Estimates for ideal, clean interfaces

| Formula | Theory | Remark | Work of separation [J/m²] |
|---|---|---|---|
| Zr2Ni(211)/TbVO4(110) interface | ML-r2SCAN+rVV10 | this method failed a lab check: work of separation | 2.6 |
| Fm-3m Cu(110) on Pnma YCuS2(100) | ML-r2SCAN+rVV10 | this method failed a lab check: work of separation | 1.1 |
| Li(110)/ZrSi(210) (FeB type) interface | ML-r2SCAN+rVV10 | this method has passed no lab check, and failed one on pairs that react | 1.7 |
| R-3m Y2C(0001) on R-3m Sb(0001) | ML-r2SCAN+rVV10 | - | 1.7 |
| Sc5Ge3(0001)/GaP(111)A interface | ML-r2SCAN+rVV10 | this method failed a lab check: work of separation | 2.5 |
| Cs(100)/Pa(110) interface | ML-r2SCAN+rVV10 | - | 0.7 |
| Cu3Au(110)/Ag2O(110) interface | ML-r2SCAN+rVV10 | this method failed a lab check: work of separation | 2.5 |
| V2C(110)/RbAlF4(001) interface | ML-r2SCAN+rVV10 | this method failed a lab check: work of separation | 0.5 |